ZnF2(110)–Sb(0001) interface / ML-r2SCAN+rVV10 with HSE06 band edges / n-SBH: 0.8 eV
Li2SiO3(100)–Ir(001) interface / ML-r2SCAN+rVV10 with HSE06 band edges / n-SBH: 3.6 eV
Ta2O5(111)–Ir(001) interface / ML-r2SCAN+rVV10 with HSE06 band edges / n-SBH: 1.6 eV
LaOBr(001)–In(101) interface / ML-r2SCAN+rVV10 with HSE06 band edges / n-SBH: 1.2 eV